Estimated by a model fitted to DFT

1. Cu3Au (111)/K-terminated KMgF3 (001): surrogate r2SCAN+rVV10 (remark: this method failed a lab check: a work of adhesion's change between two substrates) work of separation W_sep 0.32 J/m2
2. Fddd TiGe2 (010) on top of P6_3/mmc Tc (10-10): surrogate r2SCAN+rVV10 work of separation W_sep 3.9 J/m2
3. Sn (100)/AlN (11−20): surrogate r2SCAN+rVV10 (remark: this method failed its lab check) work of separation W_sep 0.99 J/m2
4. P4/nmm Ta2Se (001) on top of P6_3/mmc Ru (10-11): surrogate r2SCAN+rVV10 work of separation W_sep 1.74 J/m2
5. Fm-3m Ca(111) on Pmmn TaNi3(100): surrogate r2SCAN+rVV10 work of separation W_sep 2.64 J/m2
6. Fd-3m Ti2C(100) on Pm-3m SrZrO3(110): surrogate r2SCAN+rVV10 (remark: this method failed a lab check: work of separation) work of separation W_sep 2.36 J/m2
7. I4/mcm Pt3Ge (101) on top of P3_121 GaPO4 (0001): surrogate r2SCAN+rVV10 (remark: this method failed a lab check: work of separation) work of separation W_sep 1.64 J/m2
8. Ba(110) on MgCO3(10−14) (calcite structure): surrogate r2SCAN+rVV10 (remark: this method failed a lab check: a work of adhesion's change between two substrates) work of separation W_sep 0.69 J/m2
9. I4/mcm Nb5Si3(101) on P63/mmc K3P(10-10): surrogate r2SCAN+rVV10 (remark: this method failed a lab check: work of separation) work of separation W_sep 1.25 J/m2
10. Bi(0001) on TiB(210) (FeB structure): surrogate r2SCAN+rVV10 (remark: this method has passed no lab check, and failed one on pairs that react) work of separation W_sep 1.34 J/m2
11. I4/m Ti5Se4 (100) on top of Fm-3m LaH2 (111): surrogate r2SCAN+rVV10 work of separation W_sep 0.84 J/m2
12. Ca(111) on BaSO4(100) (baryte structure): surrogate r2SCAN+rVV10 (remark: this method failed a lab check: a work of adhesion's change between two substrates) work of separation W_sep 1.03 J/m2